Approximate values from a learned model for known or invented materials (not calculations).

At the ML-DFT-HSE06 level, non-crystalline Si$_{15}$Se$_{51}$S$_{34}$ (at.%) (remark: a learned potential made the glass) shows a predicted band gap (tail states excluded) of 2.8 eV.
According to ML-r²SCAN+D3, non-crystalline Ge$_{10}$Si$_{25}$Te$_{65}$ (at.%) (remark: a learned potential made the glass) has a predicted band gap (tail states excluded) of 1.2 eV.
According to ML-r²SCAN+D3, non-crystalline Si$_{12}$As$_{49}$S$_{39}$ (at.%) (remark: a learned potential made the glass) has a predicted band gap (tail states excluded) of 1.8 eV.
At the ML-r²SCAN+D3 level, non-crystalline Ge$_{43}$Sb$_{15}$Se$_{42}$ (at.%) (remark: a learned potential made the glass) shows a predicted band gap (tail states excluded) of 1.2 eV.
At the ML-DFT-HSE06 level, non-crystalline (SiO$_{2}$)$_{0.773}$(Ta$_{2}$O$_{5}$)$_{0.227}$ (remark: a learned potential made the glass) shows a predicted energy gap including band tails of 5.2 eV.
At the ML-r²SCAN+D3 level, amorphous Ge20Si7S73 (remark: a learned potential made the glass) shows a predicted band gap (tail states excluded) of 2.5 eV.
According to ML-DFT-HSE06, amorphous Ge14Se86 (remark: a learned potential made the glass) has a predicted band gap (tail states excluded) of 2.3 eV.
According to ML-DFT-r2SCAN, non-crystalline Si$_{0.56}$Al$_{0.27}$Sc$_{0.17}$O$_{1.02}$N$_{0.5}$ (remark: a learned potential made the glass) has a predicted energy gap including band tails of 3.1 eV.